K0.009Na0.291PS2 shows an ML-estimated Debye temperature of around 259 kelvins.

Just to confirm, the room-temperature ML-estimated Debye temperature of Mg2.99Y0.01N1.5Bi0.5 is 469 K.

Moreover, intermetallic EuCd3 has an ML-estimated Debye temperature of 188 kelvin.

The ML-estimated Debye temperature of intermetallic Lu2InTb2 has a value of 155 kelvin.